ML-r2SCAN and HSE06 predicts that Ca2CuSi2O7 (R3m) has a frequency of the strongest IR mode of 947 cm^-1.